Estimates, from a fitted model

Columns: ML-estimated Young's modulus [GPa]; ML-estimated formation enthalpy [eV/atom]; ML-estimated Debye temperature [K]; ML-estimated rigidity modulus [GPa]
Pb$_{9}$Au$_{4}$: 39.7 -0.03 118 13.4
Zr2Si18Sn3: 131 -0.10 435 53
AlTa$_{2}$Y$_{8}$C$_{11}$: 204 -0.59 478 85
FeMn$_{2}$Li$_{3}$Si$_{2}$F$_{18}$: 66 -3.15 412 26.1
Fe$_{3}$Nb: 215 -0.07 405 80
Cu$_{3}$DyK$_{2}$Te$_{4}$: 40.6 -0.86 179 15.9
Sn$_{0.75}$Ge$_{0.25}$: 64 0.00 229 25.5
Hf$_{0.55}$Ta$_{0.45}$B: 455 -0.91 527 192
InBa$_{2}$As$_{3}$: 57 -0.97 211 22.8
Co$_{0.4}$Zn$_{0.6}$H$_{6}$C$_{4}$O$_{6}$: 29.0 -0.83 341 11.4
Fe2S: 139 -0.32 369 52
Co$_{2}$Ti$_{0.7}$Sn$_{1.3}$: 181 -0.29 366 70
CrNiSnB$_{15}$W$_{6}$: 430 -0.31 572 179
Zr$_{5}$Si$_{4}$: 228 -1.00 455 92
Cu$_{7}$Mn: 136 0.02 332 50
cobaltic oxide (Co$_{2}$O$_{3}$): 295 -1.27 619 113
Mn$_{7}$Ta$_{6}$: 264 -0.16 361 108
hexagonal iridium diboride (IrB$_{2}$) [P6$_{3}$/mmc, hexagonal]: 298 -0.17 439 119
CTa$_{0.43}$Ti$_{0.57}$: 520 -0.93 706 217
Ti$_{0.75}$Zr$_{0.25}$C$_{0.9}$: 427 -0.99 835 179
Tb$_{0.05}$Ho$_{0.95}$: 65 -0.08 187 26.2
Ni$_{16}$Lu$_{6}$Si$_{7}$: 196 -0.74 360 75
Si$_{0.2}$Al$_{0.8}$: 89 -0.03 421 32.3
Hf$_{0.46}$Ta$_{0.54}$C$_{0.94}$: 505 -0.97 574 214
CNb0.24Ta0.22Ti0.4212Zr0.1188: 497 -0.91 721 207
NbN$_{0.4606}$C$_{0.5194}$: 461 -0.95 648 188
TiC$_{0.388}$P$_{0.582}$: 303 -1.20 669 120
FeHfSb: 162 -0.50 291 63
V$_{3}$Ti$_{2}$Ce$_{2}$N$_{3}$: 212 -1.20 399 82
Cu$_{0.86}$Ni$_{0.14}$: 149 0.00 361 54
Ba3Ti2S7: 62 -1.98 272 24.7
ErFe4Sb12: 134 -0.20 302 56